A fitted model's guesses (not calculations)

We ran ML-r2SCAN on LaMgZn₁₇ (space group No. 160) and found that its DOS at EF with SOC is 0.245 per eV per atom.

When ScSbO₄ (space group No. 30) is calculated with ML-r2SCAN, the largest gap in the vibrational density of states (VDOS) is 5 cm⁻¹.

When Y₄US₁₀ (space group No. 87) is calculated with ML-r2SCAN, the electron effective mass along [001] is 8.5 mₑ.

When Al₂GaGe₃S₁₈ (space group No. 164) is calculated with ML-r2SCAN, the plasmonic figure of merit −ε′/ε″ at 633 nm is 0.01.